Q: What does ML-DFT-r2SCAN give for cubic TiMgIr2 (Fm-3m)?
A: The ω_p is 1.83 eV.

Q: What does ML-DFT-r2SCAN give for rhombohedral CoInS3 (R-3)?
A: The predicted bandgap energy is 0.81 eV.

Task: estimate the ML-DD-RSH-CAM result for a B vacancy in cubic GaB26As27 (F-43m) (remark: further charges may be stable).
Answer: charge-state transition level (+1/0) referenced to the VBM 0.26 eV

Task: estimate the ML-DFT-r2SCAN result for orthorhombic Ba3Ti2S7 (Fmm2).
Answer: high-frequency dielectric constant ε_∞ (r2SCAN) 8.3

Q: What does ML-DFT-r2SCAN give for the (001) surface of Ga2GeTe (I-42d)?
A: The E_surf is 0.75 J/m^2.

Task: estimate the ML-DFT-r2SCAN result for rhombohedral Y6Ga7 (R-3m).
Answer: heat of formation -0.63 eV/atom

Task: estimate the ML-DFT-r2SCAN result for the interface between Ni3Cd and HfO2 (remark: a learned potential made the glass).
Answer: rigid work of separation 1.07 J/m^2

Task: estimate the ML-DFT-r2SCAN result for cubic Mg12TaNiAs18Rh21Au (Im-3m).
Answer: electrical resistivity at 300 K 57 micro-ohm cm

Q: What does ML-DFT-r2SCAN give for the (061) face of orthorhombic Li2Zr3Ta3Mn10Si2 (Cmmm)?
A: The work function Φ is 3.74 eV.

Q: What does ML-DFT-r2SCAN give for Co68Al21Si11 amorphous alloy (at.%) (remark: a learned potential made the glass)?
A: The ΔE_form is -0.14 eV/atom.

Q: What does ML-r²SCAN+rVV10 with HSE06 band edges give for a Si-on-S antisite in orthorhombic CsLaSiS4 (P2_12_12_1) (in the growth limit that most favours this defect) (remark: further charges may be stable)?
A: The defect formation energy at mid-gap is 2.74 eV.

Task: estimate the ML-r²SCAN+rVV10 result for the (11-23) surface of Ba3Nb2O8 (R-3m).
Answer: VBM depth below vacuum 6.08 eV